Output of a DFT surrogate for real and hypothetical materials (not calculations).

compound	symmetry	theory	max. atomic moment [Bohr magnetons]
LaNi8Pt19Ag6Au2	P-3m1	ML-r2SCAN	1.17